Approximate values from a learned model for real and hypothetical materials:

* CsNiCl3-type CdCsBr3, point defect Cs_Cd: ML-HSE06 (remark: further charges may be stable) (0/−) level relative to the valence band maximum 0.7 eV